Within ML-r2SCAN+U, Ni₂CoSeO₆ (R3) (for T = 300 K) is found to have a κ_lat of 12.8 W/(m K).
ordered LiGaSe₁.₅Te₀.₅ (C2) (for T = 300 K) was studied in ML-r2SCAN meta-GGA, where its κ_lat equals 6.9 W/(m K).
Ba₂Cu₂LiF₁₂ (P1̄) (for T = 300 K) was studied in ML-r2SCAN meta-GGA, where its κ_lat equals 1.41 W/(m K).
Within ML-r2SCAN meta-GGA, Zn₃HoRhO₆ (R3̄c) (for T = 300 K) is found to have a κ_lat of 9.0 W/(m K).
Within ML-r2SCAN meta-GGA, Lu₆Zr₂Te₂O₁₅ (R3̄) (for T = 300 K) is found to have a κ_lat of 4.6 W/(m K).
Within ML-r2SCAN meta-GGA, Er₂O₂(SeN₂) (P312) (for T = 300 K) is found to have a κ_lat of 5.7 W/(m K).
PdMoO₄ (C2/c) (for T = 300 K) was studied in ML-r2SCAN meta-GGA, where its κ_lat equals 5.5 W/(m K).
Within ML-r2SCAN meta-GGA, Rb2LiBiP2 (Cmce) (at 300 K) is found to have a κ_lat of 1.04 W/(m K).
Ni₄Te₃SeO₁₆ (Cm) (for T = 300 K) was studied in ML-r2SCAN meta-GGA, where its κ_lat equals 4.3 W/(m K).
MgCuHg₂O₄ (Pm) (for T = 300 K) was studied in ML-r2SCAN meta-GGA, where its κ_lat equals 7.0 W/(m K).
Within ML-r2SCAN meta-GGA, BaCdH₁₃C₂₀N₉ (P1) (for T = 300 K) is found to have a κ_lat of 1.08 W/(m K).
K₈HfSb₄ (Fd3̄m) (for T = 300 K) was studied in ML-r2SCAN+rVV10, where its κ_lat equals 0.77 W/(m K).
TiSnGeO₆ (P3̄1c) (for T = 300 K) was studied in ML-r2SCAN meta-GGA, where its κ_lat equals 14.5 W/(m K).
Within ML-r2SCAN+rVV10, Hg2As3Br (C2/c) (at 300 K) is found to have a κ_lat of 0.98 W/(m K).
Within ML-r2SCAN meta-GGA, BaNb2O3(AsO4)2 (R-3c) (at 300 K) is found to have a κ_lat of 1.54 W/(m K).
K2NiF4-type Rb₂NiF₄ (for T = 300 K) was studied in ML-r2SCAN+U, where its κ_lat equals 2.94 W/(m K).
Within ML-r2SCAN meta-GGA, CaGa₄O₇ (C2/c) (for T = 300 K) is found to have a κ_lat of 7.0 W/(m K).
Ni₂As₂O₇ (C2/c) (for T = 300 K) was studied in ML-r2SCAN meta-GGA, where its κ_lat equals 4.1 W/(m K).
CoAl₂O₄ (Imma) (for T = 300 K) was studied in ML-r2SCAN+U, where its κ_lat equals 30.5 W/(m K).
ZnGaAlS₄ (Cmcm) (for T = 300 K) was studied in ML-r2SCAN meta-GGA, where its κ_lat equals 10.3 W/(m K).
C₈H₆N₂ (P2₁2₁2₁) (for T = 300 K) was studied in ML-r2SCAN meta-GGA, where its κ_lat equals 2.27 W/(m K).
Within ML-r2SCAN meta-GGA, Nd2GaO3N (I4mm) (at 300 K) is found to have a κ_lat of 5.4 W/(m K).
Ba₂SrHf₆O₁₂N₂ (P3̄) (for T = 300 K) was studied in ML-r2SCAN meta-GGA, where its κ_lat equals 2.72 W/(m K).
CaCdGe₂As₄ (I4̄) (for T = 300 K) was studied in ML-r2SCAN+rVV10, where its κ_lat equals 1.18 W/(m K).
Within ML-r2SCAN+rVV10, BiTeCl (P63mc) (at 300 K) is found to have a κ_lat of 2.38 W/(m K).
Within ML-r2SCAN+rVV10, CaB₂Se₄ (I4̄) (for T = 300 K) is found to have a κ_lat of 1.61 W/(m K).
Cd3Ga2Se6 (R3) (at 300 K) was studied in ML-r2SCAN meta-GGA, where its κ_lat equals 2.29 W/(m K).
Within ML-r2SCAN+U, BaCr₂F₉ (P321) (for T = 300 K) is found to have a κ_lat of 1.43 W/(m K).
Within ML-r2SCAN meta-GGA, ordered Zn₀.₅Cd₀.₅O (R3̄m) (for T = 300 K) is found to have a κ_lat of 5.0 W/(m K).
Mg9Cd6Hg5Te8Se12 (P-1) (at 300 K) was studied in ML-r2SCAN meta-GGA, where its κ_lat equals 0.71 W/(m K).
AgAlP₂Se₆ (C2) (for T = 300 K) was studied in ML-r2SCAN meta-GGA, where its κ_lat equals 0.75 W/(m K).
Within ML-r2SCAN+U, ZrCdNiO₄ (R3̄m) (for T = 300 K) is found to have a κ_lat of 7.8 W/(m K).